ML-r2SCAN+rVV10 gives InB3N4 in I-42m an enthalpy of formation of -0.76 eV/atom. ML-r2SCAN with HSE06 band edges gives Cr on Nb's site in Nb2MoO8 in P1 (in the growth that favours it most) (remark: further charges may be stable) a formation energy ΔE_f with the Fermi level at the center of the bandgap of 0.65 eV. ML-r2SCAN gives the (012) surface of Mg2In6Sn3Ge3 in Pm a surface energy σ of 0.49 J/m². ML-r2SCAN+rVV10 predicts that CuAu(101) bonded to VC(001) (remark: this method failed a lab check) has a reversible work per unit area to separate the interface into two free surfaces of 1.99 J/m². ML-r2SCAN gives IrMg6Ge2 in Immm an enthalpy of formation of -0.29 eV/atom. ML-PBEsol predicts that the (101) surface of Sc7NbGe3B2 in Amm2 has an electron work function of 3.40 eV. ML-r2SCAN gives the (001) facet of NiCuZnAl in P4mm an electron work function of 4.12 eV. ML-r2SCAN gives LaH(CN2) in P2_1/m a predicted E_g of 3.41 eV. ML-HSE06 gives F_{O} in MgZrO3 in Pnma (remark: further charges may be stable) a (0/−1) level relative to the valence band maximum of 5.55 eV. ML-HSE06 gives F_{Se} in TeSe5 in C2 (remark: further charges may be stable) a (+1/0) level relative to the valence band maximum of 0.43 eV. ML-r2SCAN predicts that CaZn3As3 in P2_1 has an enthalpy of formation of -0.56 eV/atom. ML-r2SCAN predicts that Co8Ni3 in C2/m has a ħω_p of 6.52 eV. ML-HSE06 gives KMnO(AsO4) in P-1 a predicted E_g of 2.70 eV. ML-r2SCAN+rVV10 with HSE06 band edges predicts that monolayer WSSe (Se side down) on Rh(100) (remark: this method failed a lab check) has a Schottky barrier to the conduction band of 1.11 eV. an ML model of a learned potential predicts that amorphous Si53Y27Ta20 oxide has a mass density ρ_m of 4.17 g cm⁻³. ML-r2SCAN with HSE06 band edges predicts that Ge_{As} in BAs in F-43m (in the growth that favours it most) (remark: further charges may be stable) has a formation energy ΔE_f with the Fermi level at the center of the bandgap of 0.63 eV.